Please note that all values here are machine-learned estimates of the indicated method's results, not actual calculations or measurements. Some random noise has been added.

Surrogate r²SCAN puts the interfacial work of separation for vanadium (110) on lead fluoride (111) with an amount of fluorine equivalent to 0.20 ML between them (remark: not checked against measurements) at about 1.4 J/m².
This section concerns aluminum nitride (10-10) covered first with hydrogen at 0.29 monolayer coverage and then with nickel (111) (remark: not checked against measurements), whose interfacial work of separation in surrogate r²SCAN is about 1.7 J/m².
The surrogate r²SCAN number for the film-substrate work of separation (including relaxation, with the impurity remaining on the surface where it is more stable) of the palladium (001)/cadmium fluoride (111) junction incorporating 8.0e14 nitrogen atoms per square centimetre (remark: not checked against measurements) is about 0.31 J/m².
Going by surrogate r²SCAN, the relaxed work of separation (cost per unit area of detaching the film, with the impurity on the more favourable face) for a layer of vanadium (110) on a substrate of rutile-structured titanium dioxide (100) with sulfur at 6.2 atoms per nm² sandwiched between them (remark: not checked against measurements) should be about 0.44 J/m².
If you need the relaxed work of separation for the AgMg (110)/ditungsten boride (101) boundary decorated with 1/3 ML of oxygen (remark: this method has passed no lab check, and failed one on pairs that react), surrogate r²SCAN+rVV10 gives 2.3 J/m².
[surrogate r²SCAN+rVV10] The relaxed work of adhesion for indium (101) deposited over 0.58 ML of sulfur on tetragonal zirconia-structured hafnium oxide (101) (remark: this method failed a lab check: a work of adhesion's change between two substrates) is 0.6 J/m².
With exchange and correlation described by surrogate r²SCAN+rVV10, the relaxed work of separation (impurity left on the energetically preferred surface) for the zinc (0001)/rutile-structured titanium dioxide (110) boundary decorated with 2.6 atoms of chromium per square nanometre (remark: this method failed a lab check: a work of adhesion's change between two substrates) is 1.07 J/m².
Q: What is the surrogate r²SCAN relaxed interfacial work of separation for tin (100)/B-terminated hafnium diboride (0001) with 2/3 ML of carbon between film and substrate (remark: not checked against measurements)? A: about 0.9 J/m².
In the surrogate r²SCAN description of the tungsten (110)/TaN-terminated tungsten carbide-structured tantalum nitride (10-11) boundary decorated with magnesium at a dose of 5.6e14 cm^-2 (remark: not checked against measurements), the relaxed interfacial work of separation is about 1.98 J/m².
System: an overlayer of palladium (111) on PdCoO2 (01-12) with a sheet density of 2.9e14 sulfur atoms per cm² at the buried interface (remark: this method has passed no lab check, and failed one on pairs that react); functional: surrogate r²SCAN+rVV10; relaxed work of adhesion: 1.5 J/m².
The work of adhesion (energy per area to part the interface into relaxed surfaces, leaving the impurity where the energy is lower) that surrogate r²SCAN assigns to the copper (001)/B-terminated titanium diboride (0001) junction incorporating 8.8 atoms of nitrogen per square nanometre (remark: not checked against measurements) is 2.1 J/m².
The relaxed interfacial work of separation for an overlayer of silver (111) on tungsten monoboride (112) with a sheet density of 1.3e15 boron atoms per cm² at the buried interface (remark: this method has passed no lab check, and failed one on pairs that react), according to surrogate r²SCAN+rVV10, is about 1.74 J/m².
Using surrogate r²SCAN+rVV10, we find that the interfacial work of separation for an interface holding 0.17 ML of chlorine between AgMg (110) and gallium nitride (10-10) (remark: this method failed its lab check) is 1.4 J/m².
The work of separation (relaxed, with the impurity staying on whichever surface gives the lower energy) for Mo-terminated trimolybdenum silicide (001) covered first with carbon at 4.2 atoms per nm² and then with silver (111) (remark: not checked against measurements), according to surrogate r²SCAN, is 1.5 J/m².
According to surrogate r²SCAN, the work of separation (relaxed, with the impurity staying on whichever surface gives the lower energy) for the ruthenium (0001)/barium sulfate (100) stack with manganese at 0.58 monolayer coverage between the layers (remark: not checked against measurements) equals about 0.9 J/m².
The surrogate r²SCAN+rVV10 number for the interfacial work of separation (both surfaces relaxed, impurity retained by the one that binds it more strongly) of nickel (111) in contact with aluminum nitride (10-10) across an interface containing an amount of phosphorus equivalent to 0.58 ML (remark: this method failed its lab check) is 1.30 J/m².
